Surrogate-model predictions

- rutile (TiO2), aluminum-yttrium pair (Al_Ti–Y_Ti): estimated hybrid DFT (HSE06) binding energy (positive if they attract) (between neutral defects) 0.74 eV
- HfO2 in Pca21, Nb on Hf's site next to Y on Hf's site: estimated hybrid DFT (HSE06) binding energy (positive if they attract) (Nb_Hf(-3) + Y_Hf(-1) → Nb_Hf–Y_Hf(-4)) -0.26 eV